Estimated by a model fitted to DFT

{"formula": "tungstenite (WS2)", "sg": "P63/mmc", "case": "one Sb atom in place of a host W atom immediately neighbouring the Cl-on-S substitution", "xc": "estimated HSE06", "binding energy for E_F pinned at mid-gap [eV]": 0.74}
{"formula": "wurtzite GaN", "case": "complex of As at a Ga site and an extra, interstitial Li atom", "xc": "estimated HSE06", "complex binding energy, As_Ga(0) + Li_i(+1) → As_Ga–Li_i(+1) [eV]": 0.4}
{"formula": "2H-MoS2", "sg": "P63/mmc", "case": "nearest-neighbor pair of a Mn interstitial and substitutional C on the S sublattice", "xc": "surrogate HSE06", "binding energy of the +1 complex [eV]": 2.03}
{"formula": "c-Si", "case": "one H atom in an interstitial position immediately neighbouring a single Co interstitial", "xc": "estimated HSE06", "charge-conserving binding energy for Co_i(+1) + H_i(-1) → Co_i–H_i(0) [eV]": 1.27}
{"formula": "4H-SiC", "case": "complex of fluorine on the carbon site and sulfur substituting for carbon", "xc": "estimated HSE06", "fixed-charge binding energy (q = +3) [eV]": 0.16}
{"formula": "ferroelectric orthorhombic HfO2", "case": "complex of Na on the Hf sublattice and F at an interstitial site at nearest-neighbour separation", "xc": "surrogate HSE06", "binding energy of the pair in charge state -4 [eV]": 0.21}
{"formula": "monoclinic ZrO2", "case": "nearest-neighbor pair of interstitial nickel and silicon in place of one zirconium atom", "xc": "ML-estimated HSE06", "binding energy (positive if they attract) (between neutral defects) [eV]": 1.22}
{"formula": "Cu2O", "sg": "Pn-3m", "case": "Fe substituting for Cu paired with a N atom occupying an O site", "xc": "estimated HSE06", "binding energy for E_F pinned at mid-gap [eV]": 1.14}